A fitted model's guesses for known or invented materials (not calculations)

We ran ML-r2SCAN+rVV10 on Fe₂GaInIr₂ (P-1) and found that its incompressibility is 183 GPa.

When a Co₃Pt gate electrode on amorphous zirconia is calculated with ML-r²SCAN (remark: a learned potential made the glass), the work of separation with slabs frozen at the interface geometry is 1.84 J m⁻².

When Ge₄MnSn₆Te₁₅ (P-3m1) is calculated with ML-r2SCAN+rVV10, the incompressibility is 30.2 GPa.

When the tetragonal silver indium selenide (101)/trigonal titanium disulfide (0001) heterojunction is calculated with ML-r2SCAN+rVV10 with HSE06 band edges, the valence band offset E_v(AgInSe₂) − E_v(TiS₂) is -0.10 eV.